Estimates, from a fitted model

For each compound: ML-estimated elastic stiffness constant C44 [GPa]; ML-estimated melting point [K]; ML-estimated Debye θ [kelvins]; ML-estimated average atomic volume [Å³]
YB5.49Ga0.21 = 42.9, 2600, 710, 10.01
Sc0.89V0.11N0.86O0.13 (Fm-3m) = 128, 2500, 715, 11.45
Pr2Ho = 17.6, 1300, 160, 33.1
Nb3.7B0.3 = 31.2, 2200, 291, 17.21
Zn0.95Fe0.05 = 38.9, 790, 317, 14.75
Al0.8Co6.32W0.792Mo0.088 = 155, 1500, 460, 11.58
Si1.04B0.96Ni = 93, 1400, 569, 10.23
Rh2WS6 (P42/mnm) = 50, 1500, 324, 17.11
Cs7Al2F13 = 12.8, 1000, 210, 20.6
Co0.73Te0.27 = 33.7, 1200, 256, 14.58
B0.8As0.2 = 157, 2100, 912, 9.88
Tb2ErAs3O12 = 58, 1900, 426, 13.24
Yb2WO6 = 78, 2300, 404, 12.10
AgBiCl6K2 = 7.8, 710, 169, 29.3
Ir0.3Pb0.7O2 = 49.3, 1200, 257, 13.76
Cu0.06Ag0.94I = 5.7, 720, 105, 33.2
FeGd3O11Ta2 = 71, 2100, 414, 12.45
Cs2SeI6 (Fm-3m) = 8.2, 720, 103, 42.5
CaAg2I4 = 6.3, 720, 112, 34.9
HfZn3 = 79, 1400, 306, 16.30
SiNbV = 132, 2500, 518, 14.68
CdSi2 = 33.1, 920, 344, 20.5
Mn0.99Mg0.01CO3 = 44.0, 1300, 531, 10.29